Surrogate-model predictions

wurtzite AlN (space group P63mc), As_N-Nb_Al complex | estimated HSE06 | association energy for As_N(0) + Nb_Al(-2) → As_N–Nb_Al(-2) 0.98 eV
monoclinic ZrO2 (space group P21/c), one Sn atom in place of a host Zr atom immediately neighbouring one N atom in place of a host O atom | estimated HSE06 | binding energy (attraction positive) for N_O(+3) + Sn_Zr(0) → N_O–Sn_Zr(+3) 0.85 eV
BN (space group P63/mmc), Pt interstitial with charge +2, hexagonal | ML-estimated HSE06 | migration energy 0.6 eV
HfZrO4 (space group Pc), C_O substitution paired with In replacing a Zr atom, an ordered alloy | ML-estimated HSE06 | binding energy (positive if they attract) (C_O(+2) + In_Zr(-1) → C_O–In_Zr(+1)) 0.9 eV
sinoite (Si2N2O), missing silicon atom beside substitutional magnesium on the silicon sublattice | ML-estimated HSE06 | binding energy for E_F pinned at the valence band's top 2.04 eV
rock-salt MgO, complex of a Hf_Mg substitution and Li on the Mg site | ML-predicted HSE06 | neutral binding energy 6.02 eV
quartz-type GeO2, As_Ge-P_Ge complex | ML-HSE06 (remark: shallow levels aren't counted) | depth of the +2/0 level below the CBM 2.05 eV
HfO2 (space group Pca21), 1NN complex of N at a site normally held by O with interstitial Fe | surrogate HSE06 (remark: shallow levels aren't counted) | E_C − ε(+7/+6) 5.54 eV
rutile SnO2, C_i interstitial paired with a Mn interstitial | ML-HSE06 | fixed-charge binding energy for C_i(+2) + Mn_i(+2) → C_i–Mn_i(+4) -0.56 eV
diamond, S at a site normally held by C and the O_i defect on neighbouring sites | ML-HSE06 | binding energy (positive if they attract) (S_C(+1) + O_i(-2) → S_C–O_i(-1)) 4.49 eV
zinc-blende InP, W in place of one In atom beside substitutional Ga on the P sublattice | ML-predicted HSE06 | neutral complex dissociation energy 2.18 eV
ZnTe, Y substituting Zn and migrating via a Zn vacancy in the -1 charge state, zinc-blende | estimated r2SCAN | hopping barrier for long-range diffusion 1.56 eV
SiGe, interstitial Bi atom in charge state +3, ordered zinc-blende | ML-estimated HSE06 | migration barrier 1.77 eV
Si3N4, +3 state of P_N with a neighbouring V_N, β-phase | ML-estimated r2SCAN | migration barrier 3.82 eV
α-SnO (space group P4/nmm), In on the Sn site paired with a Ti_Sn substitution | ML-estimated HSE06 | E_B (neutral) 0.07 eV
sapphire (Al2O3), Zr at a site normally held by Al adjacent to Ag at a site normally held by Al | ML-HSE06 | binding energy (Fermi level at mid-gap) 1.28 eV